Machine-learning estimates, not calculations

Crystal & Functional & Remark & Ideal work of separation [J/m²] \\
\hline
TmIn3(100) grown on ScSi(111) & estimated r²SCAN+rVV10 & - & 1.88 \\
Mo(100) grown on SnO2(100) & estimated r²SCAN+rVV10 & this method failed a lab check: work of separation & 3.4 \\
Pd2Si(11-21) grown on Pd5B2(100) & estimated r²SCAN+rVV10 & - & 2.97 \\
cubic ZrO2(111) grown on Bi2Se3(0001) & estimated r²SCAN+rVV10 & - & 0.26 \\
GdAlO3(001) grown on GaP(110) & estimated r²SCAN+rVV10 & - & 1.62 \\
Sn(110) grown on monoclinic ZrO2(110) & estimated r²SCAN+rVV10 & this method failed a lab check: work of separation & 0.73 \\
YGe3(010) grown on PrCd(110) & estimated r²SCAN+rVV10 & - & 2.24 \\
Nb2AlC(0001) grown on tetragonal ZrO2(101) & estimated r²SCAN+rVV10 & this method failed a lab check: work of separation & 2.24 \\
V5Si3(101) grown on hexagonal GaN(10-10) & estimated r²SCAN+rVV10 & this method failed a lab check: work of separation & 2.91 \\
Pnma CaTiO3(010) on P4/nmm LaCuOSe(102) & estimated r²SCAN+rVV10 & - & 1.16 \\
IrO2(110) grown on Pt2Ge(10-10) & estimated r²SCAN+rVV10 & - & 2.18 \\
TbMg(100) grown on LaFeO3(100) & estimated r²SCAN+rVV10 & this method failed a lab check: work of separation & 2.96 \\
ScPd3(110) grown on LaPt2(110) & estimated r²SCAN+rVV10 & - & 3.67 \\
YGe(111) grown on Co2MnSn(100) & estimated r²SCAN+rVV10 & - & 3.16 \\
I4/mmm TaNi2(110) on P63/mmc C(0001) & estimated r²SCAN+rVV10 & - & 0.81 \\
Ca3WO6(010) grown on CaF2(110) & estimated r²SCAN+rVV10 & - & 1.18 \\
Ni2Si(100) grown on Ca3V2O8(100) & estimated r²SCAN+rVV10 & this method failed a lab check: work of separation & 1.27 \\
P63mc Ru7B3(0001) on P-3m1 Ge2Sb2Te5(0001) & estimated r²SCAN+rVV10 & this method failed a lab check: work of separation & 2.74 \\
P6/mmm ThNi2(10-10) on Pm-3m KZnF3(110) & estimated r²SCAN+rVV10 & this method failed a lab check: work of separation & 1.39 \\
LiGa(111) grown on PrHg(110) & estimated r²SCAN+rVV10 & - & 1.31 \\
Cmcm NiB(010) on Fd-3m PrPt2(100) & estimated r²SCAN+rVV10 & - & 2.87 \\
P63/mmc NbSe2(0001) on P63/mmc Na3As(0001) & estimated r²SCAN+rVV10 & this method failed a lab check: work of separation & 0.75 \\
CrB(010) grown on Zr5Al3C(10-10) & estimated r²SCAN+rVV10 & - & 4.81 \\
Zn(0001) grown on Co2Al9(101) & estimated r²SCAN+rVV10 & - & 2.23 \\
YPd3(110) grown on PtAs2(110) & estimated r²SCAN+rVV10 & this method failed a lab check: work of separation & 3.02 \\
YSe(100) grown on CaIn2P2(0001) & estimated r²SCAN+rVV10 & this method failed a lab check: work of separation & 1.33 \\
Ni(111) grown on LaGa2(0001) & estimated r²SCAN+rVV10 & - & 3.73 \\
Ir(110) grown on MgB2(10-10) & estimated r²SCAN+rVV10 & - & 5.76 \\
ScAlN2(100) [wurtzite (11-20)] grown on ZnGeO3(0001) & estimated r²SCAN+rVV10 & - & 1.69 \\
Pm(0001) grown on K2SO4(100) & estimated r²SCAN+rVV10 & this method failed a lab check: work of separation & 0.6 \\
MoSi2(101) grown on SrWO4(101) & estimated r²SCAN+rVV10 & this method failed a lab check: work of separation & 0.64 \\
P42/mnm ZnF2(110) on F-43m CdS(110) & estimated r²SCAN+rVV10 & - & 0.41 \\